Formula; Space group; Functional; CBM effective mass [m_e]
AgBa2NaO4; P4/mmm, No. 123; ML-r²SCAN; 0.8
AgCoCr2O8; C2/m, No. 12; ML-r2SCAN+U; 2.3
AgIn2SbTe2; I-4m2, No. 119; ML-r²SCAN; 0.05
F6Na2Sn; P21/c, No. 14; ML-r²SCAN; 0.8